ML estimates for possibly hypothetical materials (not simulated directly).

With ML-r²SCAN and r²SCAN+rVV10, we obtain for K2InFeCoSe5 in Fddd an ε_inf of 6.00.
Calculations on KUO2(BO3) in Pca21 with ML-r2SCAN yield an ε_inf of 3.14.
With ML-r2SCAN, we obtain for Mg4CdSn3O8 in I41/amd an ε_inf of 5.75.
Calculations on Zn3MoO6 in Pna21 with ML-r2SCAN yield an ε_inf of 4.98.
Calculations on KSrAsCSe2 in P2 with ML-r2SCAN yield an optical dielectric constant calculated with r2SCAN of 4.33.
Calculations on CuMg2AlO4 in Pmn21 with ML-r2SCAN yield an optical dielectric constant calculated with r2SCAN of 3.43.
Calculations on K5Nd3OsPd3O12 in Ibam with ML-HSE06 yield an ε_inf of 4.22.
Calculations on MgAg3GeTe4HSe in C2/c with ML-r2SCAN yield an optical dielectric constant calculated with r2SCAN of 10.8.
With ML-r2SCAN, we obtain for La9U3PtO24 in Aem2 an ε_inf of 4.87.
With ML-r2SCAN, we obtain for CdAlAsSe in R3m an ε_inf of 7.44.
Calculations on Ba3RaCe4Cu4Te9S3 in P3 with ML-r²SCAN and r²SCAN+rVV10 yield an ε_inf of 8.1.
Calculations on CaCu2O3 in Immm with ML-r2SCAN yield an ε_inf of 6.65.
Calculations on K3YSi2O7 in P63/mmc with ML-HSE06 yield an ε_inf of 2.54.
With ML-r²SCAN and r²SCAN+rVV10, we obtain for Cs4GeSe4 in P-43n an ε_inf of 3.70.
With ML-HSEsol, we obtain for Ca2Cd2TeSe3 in C2 an ε_inf of 4.73.
With ML-HSE06, we obtain for barium tetrafluoridobromate(III) (BaBr2F8) in I-4 an ε_inf of 2.42.
With ML-r²SCAN and HSE06, we obtain for LiOsF6 in R-3 an ε_inf of 2.36.
With ML-r2SCAN, we obtain for RaGaF5 in P212121 an ε_inf of 2.35.
With ML-r2SCAN, we obtain for Ba9NaPr18BiO33F10 in P-1 an ε_inf of 3.72.
Calculations on LiAlFe4Se8 in I-42d with ML-r2SCAN yield an optical dielectric constant calculated with r2SCAN of 8.4.
With ML-r2SCAN, we obtain for Pb3ZrHf2O9 in Pmm2 an ε_inf of 5.44.
With ML-r2SCAN, we obtain for Mn2GeSe3 in Cmc21 an optical dielectric constant calculated with r2SCAN of 8.1.
With ML-HSE06, we obtain for Tl3PuS3 in P21/m an ε_inf of 7.52.
With ML-r2SCAN, we obtain for Ca3Th5Re4O6N10 in R3m an optical dielectric constant calculated with r2SCAN of 8.2.